Co$_{3}$Mn$_{6}$TaEr$_{4}$Li$_{2}$S$_{14}$ (#63) by ML-DFT (r2SCAN) → hole effective mass 2.56 mₑ
PbRuCd$_{3}$Sr$_{3}$N$_{4}$O$_{4}$ (#15) by ML-DFT (r2SCAN) → hole effective mass 1.71 mₑ
NaLa(HPO4)2 (Cc) by ML-DFT (r2SCAN) → hole effective mass 10.1 mₑ
Ga$_{2}$Ni$_{7}$O$_{10}$ (#8) by ML-r2SCAN+U → hole effective mass 2.99 mₑ